Values estimated by a neural network for materials that may not exist (not first-principles results).

According to ML-r2SCAN+rVV10 on a learned potential's paths, migration of the Ga interstitial in tetragonal Ga₂SbAs in P4̄m2 (ion charge: 3, path: the easiest) has a migration barrier of 0.59 eV. At the ML-DFT-r2SCAN level, monoclinic Ru₅Mn₂O₁₄ in P2₁/c shows a bulk modulus B of 217 GPa. According to ML-DFT-r2SCAN, the niobium–magnesium anti-site defect pair in orthorhombic Mg₃NbO₅ in Imm2 (charge: 0) has an energy cost of swapping two nearby atoms of 1.37 eV. At the ML-DFT-r2SCAN level, an orthorhombic InRhAu₂(001) slab in Cmcm shows a WF of 4.80 eV. At the ML-DFT-r2SCAN level, Cu alloyed with Rh (T = 650 K) shows a grain boundary segregation free energy of -0.13 eV. At the ML-r2SCAN with HSE06 band edges level, a substitutional Si impurity at the Ga site in tetragonal ZnInGaSe₄ in I4̄ (remark: further charges may be stable) shows a charge-state transition level (0/+1) referenced to the VBM of 2.12 eV. At the ML-r2SCAN+rVV10 level, CrRhTe4 in P2/m shows an estimated bandgap of 0.00 eV. At the ML-DFT-r2SCAN level, tetragonal Rb₃PtN₅ in P4/mbm shows a mh* of 2.89 m0. At the ML-r2SCAN+rVV10 level, the (010) surface of CaI2 in Ibam shows an E_vac − E_VBM of 6.83 eV. According to ML-DFT-r2SCAN, amorphous SiAlOxNy (Si:Al = 82:18, O:N = 93:7) (remark: a learned potential made the glass) has an εs of 4.53. At the ML-r2SCAN+rVV10 with HSE06 band edges level, P63/mmc V2AlC(0001) on Pmn21 Cu2CdSiS4(010) (remark: this method failed a lab check) shows a ΦBn of 1.12 eV. At the ML-r2SCAN+rVV10 with HSE06 band edges level, a Pt (111) contact on LiTaO₃ (112̄0) (remark: this method failed a lab check) shows a ΦBn of 2.03 eV. At the ML-DFT-HSE06 level, orthorhombic Sr₄NH₅ in Immm shows an estimated bandgap of 2.29 eV. According to ML-RPBE, a hexagonal Mo₂Zr₂Al(0001) slab in P6₃/mmc has a RPBE-calculated adsorption energy E_ads for CO of -2.31 eV. According to ML-DFT-r2SCAN, La4AuSn8 in Pmm2 has a heat of formation of -0.71 eV/atom. According to ML-DFT-r2SCAN, amorphous Ge₀.₅₁Zn₀.₄₉O₁.₅₁ (remark: a learned potential made the glass) has an εs of 10.2. At the ML-DFT-r2SCAN level, monoclinic ZrTa₅C₂ in Pm shows an intrinsic resistivity at 300 K of 34.8 μΩ cm. According to an ML model of the study of adsorption in HSE06 (starting from r2SCAN's structures), an orthorhombic RuTi₂Cu₆(010) slab in Cmcm has an energy of chlorine adsorption with the Heyd–Scuseria–Ernzerhof (HSE06) functional of -1.65 eV. At the ML-DFT-r2SCAN level, Ba3Ca3Y4Sb8 in Pm shows an estimated bandgap of 0.04 eV. According to ML-HSE06 + spin-orbit coupling, the CdSTe (25% Te)/In₀.₅Al₀.₁₈₇₅Ga₀.₃₁₂₅As heterojunction, strained to InP (001) (remark: this method failed a lab check) has a barrier height for electrons going from CdS₀.₇₅Te₀.₂₅ to In₀.₅Al₀.₁₈₇₅Ga₀.₃₁₂₅As of 0.11 eV. At the ML-DFT-r2SCAN level, the (10-11) surface of Ac2Ag3Ge3 in P63/mmc shows a γ_surf of 0.96 J/m^2. At the ML-DFT-r2SCAN level, Mn6Al3Cr2Ni4Ge in I-4m2 shows a heat of formation of -0.27 eV/atom. According to ML-DFT-r2SCAN, a neutral Ti vacancy in TiN in R32 (Ti-rich) has an E_form of 3.17 eV. According to ML-DFT-r2SCAN, an amorphous SiO₂–HfO₂ dielectric stack incorporating a layer of Na–Sc–O with cation fractions of 75% Na and 25% Sc (remark: a learned potential made the glass; this method failed a lab check; the HfO2 is largely crystalline) has a ΔVt of -1.308 V.